Properties predicted by machine learning for real and hypothetical materials.

W2GaPrBaO10 (space group I-4, tetragonal)
functional: ML-r2SCANh
formation energy from the elements: -2.74 eV atom⁻¹

VTl2LiBr6 (space group P-1, triclinic)
functional: ML-r2SCAN+U+rVV10
formation energy from the elements: -1.16 eV atom⁻¹

Ta2Ba2O7 (space group I-42d, tetragonal)
functional: ML-HSEsol
formation energy from the elements: -3.16 eV atom⁻¹

ZrTaTe6 (space group Pm)
functional: ML-r2SCAN meta-GGA
formation energy from the elements: -0.56 eV atom⁻¹